Learned estimates of DFT results for known or invented materials (not calculations)

amorphous Zr51W21Si16Nb12 oxide was studied in ML-r2SCAN+rVV10 (remark: a learned potential made the glass), where its density equals 5.0 g/cm³.
amorphous Ge17Sb9Te39S35 was studied in ML-r2SCAN+rVV10 (remark: a learned potential made the glass), where its density equals 4.4 g/cm³.
Within ML-r2SCAN+rVV10, Co51In19Ge30 glass (at.%) (remark: a learned potential made the glass) is found to have a density of 8.1 g/cm³.
Within ML-r2SCAN+rVV10, amorphous Ta81Ti11Si8 oxide (remark: a learned potential made the glass) is found to have a density of 6.8 g/cm³.
Within ML-r2SCAN+rVV10, amorphous Ge36As19Se45 (at.%) (remark: a learned potential made the glass) is found to have a density of 4.6 g/cm³.
amorphous Hf59Sb41 oxynitride with 5% N was studied in ML-r2SCAN+rVV10 (remark: a learned potential made the glass), where its density equals 7.8 g/cm³.
amorphous In4Ge3S93 (at.%) was studied in ML-r2SCAN+rVV10 (remark: a learned potential made the glass), where its density equals 2.2 g/cm³.
W64Al13Hf13Mo10 glass (at.%) was studied in ML-r2SCAN (remark: a learned potential made the glass), where its density equals 15.2 g/cm³.
Within ML-r2SCAN+rVV10, amorphous TiO2–TeO2–ZrO2 (55 mol% TiO2, 33 mol% TeO2, 12 mol% ZrO2) (remark: a learned potential made the glass) is found to have a density of 4.7 g/cm³.
Within ML-r2SCAN+rVV10, amorphous SiO2–ZrO2–Al2O3 (81.9 mol% SiO2, 14.5 mol% ZrO2, 3.6 mol% Al2O3) (remark: a learned potential made the glass) is found to have a density of 2.6 g/cm³.
amorphous HfO2–Ta2O5–Y2O3–La2O3 (58.2 mol% HfO2, 18.4 mol% Ta2O5, 13.5 mol% Y2O3, 9.9 mol% La2O3) was studied in ML-r2SCAN+rVV10 (remark: a learned potential made the glass), where its density equals 7.9 g/cm³.
amorphous Ca0.45Si0.33Al0.22O0.83N0.41 was studied in ML-r2SCAN+rVV10 (remark: a learned potential made the glass), where its density equals 2.9 g/cm³.
amorphous ZnO–Al2O3–SiO2–SnO2 (59.6 mol% ZnO, 17 mol% Al2O3, 17.5 mol% SiO2, 5.8 mol% SnO2) was studied in ML-r2SCAN+rVV10 (remark: a learned potential made the glass), where its density equals 4.3 g/cm³.
amorphous In2O3–SiO2–SnO2 (29 mol% In2O3, 37.4 mol% SiO2, 33.5 mol% SnO2) was studied in ML-r2SCAN+rVV10 (remark: a learned potential made the glass), where its density equals 5.5 g/cm³.
Within ML-r2SCAN+rVV10, amorphous TeO2–Al2O3 (93 mol% TeO2, 7 mol% Al2O3) (remark: a learned potential made the glass) is found to have a density of 5.3 g/cm³.
Within ML-r2SCAN+rVV10, amorphous CaO–B2O3–Al2O3–GeO2 (57.1 mol% CaO, 14.9 mol% B2O3, 14.9 mol% Al2O3, 13 mol% GeO2) (remark: a learned potential made the glass) is found to have a density of 3.0 g/cm³.
amorphous Ni59Hf41 oxide was studied in ML-r2SCAN+rVV10 (remark: a learned potential made the glass), where its density equals 8.0 g/cm³.
Within ML-r2SCAN+rVV10, amorphous As57Se43 (remark: a learned potential made the glass) is found to have a density of 4.5 g/cm³.
Within ML-r2SCAN+rVV10, amorphous In41Al31B28 oxide (remark: a learned potential made the glass) is found to have a density of 4.7 g/cm³.
Within ML-r2SCAN+rVV10, amorphous SnO2–ZnO–SiO2 (63 mol% SnO2, 22 mol% ZnO, 15 mol% SiO2) (remark: a learned potential made the glass) is found to have a density of 5.8 g/cm³.
Within ML-r2SCAN+rVV10, amorphous Hf72Sr16Al8Mg4 oxide (remark: a learned potential made the glass) is found to have a density of 8.0 g/cm³.
amorphous As46Sb32Se22 (at.%) was studied in ML-r2SCAN+rVV10 (remark: a learned potential made the glass), where its density equals 5.3 g/cm³.
amorphous Ta63As4Se33 (at.%) was studied in ML-r2SCAN+rVV10 (remark: a learned potential made the glass), where its density equals 12.0 g/cm³.
amorphous Sb46Zn33S21 was studied in ML-r2SCAN+rVV10 (remark: a learned potential made the glass), where its density equals 5.4 g/cm³.